Estimated by a model fitted to DFT

cubic ThSe (100) on a tetragonal SnO (001) substrate | ML-predicted r²SCAN+rVV10 (remark: this method failed a lab check: work of separation) | work of separation: 0.6 J/m²
P4/nmm PrOI(001) on Ibam SiSe2(010) | ML-predicted r²SCAN+rVV10 | work of separation: 0.2 J/m²
Y (0001) on La2O3 (0001) | ML-predicted r²SCAN+rVV10 (remark: this method failed a lab check: a work of adhesion's change between two substrates) | work of separation: 1.5 J/m²
R-3m PtCoO2(01-12) on I4/mmm Pt2Si(112) | ML-predicted r²SCAN+rVV10 | work of separation: 2 J/m²
I41/amd WB(112) on P-62m Pt2Ge(10-10) | ML-predicted r²SCAN+rVV10 | work of separation: 3.6 J/m²
Pnma NdGaO3(100) on R3c BiAlO3(11-20) | ML-predicted r²SCAN+rVV10 | work of separation: 3.1 J/m²
tetragonal TaRu (110) on a tetragonal Ta4N5 (100) substrate | ML-predicted r²SCAN+rVV10 | work of separation: 4.1 J/m²
Fd-3m LaRh2(111) on R-3m Y2C(0001) | ML-predicted r²SCAN+rVV10 | work of separation: 2 J/m²